The numbers that follow are not calculations or measurements: all are machine-learned estimates of what the specified method would give. Some random noise has been added.

The table lists the ML-r2SCAN best-site segregation energy (interface minus semiconductor interior) for As on a host lattice site at the plane of contact between Pt2Si and Si(111) (remark: an idealized interface) as about -0.3 eV.
For a substitutional Zn atom in the interfacial region of Ba (bcc)/Si(001) (remark: an idealized interface), the ML-r2SCAN interface segregation energy (lowest-energy interface site minus semiconductor bulk site) is -1.53 eV.
The entry for an interstitial Ti atom at an interface site in the GdSi/Ge(110) stack (remark: an idealized interface) records the ML-r2SCAN interface segregation energy (referenced to the dopant inside the semiconductor, negative if the best interface site attracts it) as -3.59 eV.
Note that the ML-r2SCAN segregation energy (negative when the best interface site is more stable than a site inside the semiconductor) for the Sn_Si substitutional defect in the interfacial region of TiGe2/Si(111) (remark: an idealized interface) is about 0.1 eV.
The ML-r2SCAN functional places the segregation energy (energy change on moving the dopant from inside the semiconductor to its most stable interface site) for substitutional P at the junction of Hf3Ge2 and Si(001) (remark: an idealized interface) at -1.1 eV.
What does ML-r2SCAN give for the segregation energy (best interface site versus semiconductor bulk, negative values favour pile-up) of the Yb (fcc)/SiGe(110) heterointerface hosting the S interstitial (remark: an idealized interface)? about -5.6 eV.
With exchange and correlation described by ML-r2SCAN, the segregation energy (energy change on moving the dopant from inside the semiconductor to its most stable interface site) for the Ga/Si(110) heterointerface hosting N at a site normally held by Si (remark: an idealized interface) is -2.3 eV.
Using ML-r2SCAN, we find that the interfacial dopant segregation energy for B at a site normally held by Si at the junction of Zn and SiGe(110) (remark: an idealized interface) is about -0.6 eV.
Question: For Re on Si(111) with Mn at an interstitial site at the interface (remark: an idealized interface), what is the dopant segregation energy (best interface site relative to the semiconductor interior, negative if the interface is preferred) in ML-r2SCAN? Answer: -3.07 eV.
Next is the Cu (fcc)/Si(111) heterointerface hosting Zn substituting for Si (remark: an idealized interface), where ML-r2SCAN puts the segregation energy (best interface site versus semiconductor bulk, negative values favour pile-up) at -1.9 eV.
Based on ML-r2SCAN, the segregation energy (best interface site versus semiconductor bulk, negative values favour pile-up) for one Te atom in place of a host Si atom at the plane of contact between RhSn and Si(111) (remark: an idealized interface) is estimated at -2.5 eV.
